# Estimates from a network trained on simulations for known or invented materials (not simulated directly)

## Al₅P₃Se₃ (Cc), (010) surface plane
ML-r2SCAN meta-GGA results
surface energy per unit area: 0.73 J m⁻²

## IrSnTe (P2₁3)
ML-r2SCAN+rVV10 results
E_f: -0.28 eV atom⁻¹

## monolayer WSSe (Se side down) on Rh(100)
ML-r2SCAN+rVV10 results
work per unit area to rigidly separate the interface: 1.38 J m⁻²

## P63/mmc MoSe2(0001) on F-43m ScAuSn(100)
ML-r2SCAN+rVV10 with HSE06 band edges results
valence band discontinuity ΔE_v (positive if higher in the film): -1.09 eV

## TiN(001) on top of Al₂SiO₅(101)
ML-r2SCAN+rVV10 results
remark: this method failed a lab check
interfacial cleavage energy: 0.90 J m⁻²

## amorphous Pd39Ge33Ti15W13 oxide
ML-r2SCAN+rVV10 results
remark: a learned potential made the glass
Young's modulus E: 60 GPa

## Pm-3m FeRh(110) on P-4m2 AlInP2(100) [zincblende (110)]
ML-r2SCAN+rVV10 results
remark: this method failed a lab check
work of separation (WoS): 2.56 J m⁻²

## Gd7PaSi8 (I4/m), (130) surface
ML-r2SCAN meta-GGA results
surface energy per unit area: 1.21 J m⁻²

## Ni4Ir7Ge6 (Im-3m)
ML-r2SCAN meta-GGA results
E_f: -0.17 eV atom⁻¹

## SiC (P6₃mc), As atom occupying a C lattice site
ML-r2SCAN with HSE06 band edges results
remark: further charges may be stable
(0/1+) level relative to the valence band maximum: 2.89 eV

## Ba₄SbPO (Pmmm)
ML-r2SCAN and r2SCAN+rVV10 results
static dielectric constant κ: 30.4

## Zr₂TiCa₃N₆ (C2/m), Nb atom occupying a Zr lattice site
ML-HSE06 hybrid DFT results
remark: further charges may be stable
(0/1+) level relative to the valence band maximum: 1.32 eV

## In₀.₅Ga₀.₅As/Hg₀.₄₃₇₅Zn₀.₅Mg₀.₀₆₂₅Se₀.₈₁₂₅Te₀.₁₈₇₅ interface, pseudomorphic on In₀.₆₂₅Al₀.₃₇₅As(001)
ML-HSE06 + spin-orbit coupling results
remark: this method failed a lab check
conduction band discontinuity ΔE_c (positive if higher in the second layer): -0.07 eV

## NiCrSi₂ (P2₁)
ML-r2SCAN meta-GGA results
ħω_p: 1.55 eV

## InZn₂AgTe₄ (I4̄2m), (110) surface plane
ML-RPBE results
H adsorption energy (RPBE): 0.89 eV

## Li6(MoO4)2·H2O (C2/c)
ML-HSE06 hybrid DFT results
predicted energy gap: 2.85 eV